Neural-network predictions (not calculations)

ML-r2SCAN run on S3 Sc4 (R3̄m) finished: modulus of rigidity (G) = 51 GPa
ML-r2SCAN+U run on Fe1 Mn1 O6 Sb1 (P312) finished: modulus of rigidity (G) = 109 GPa
ML-r2SCAN run on Li4 Mn2 Mo2 O7 Se1 (R3m) finished: modulus of rigidity (G) = 55 GPa
ML-PBEsol run on Pt2 Ru1 Ta1 (P4/mmm) finished: modulus of rigidity (G) = 164 GPa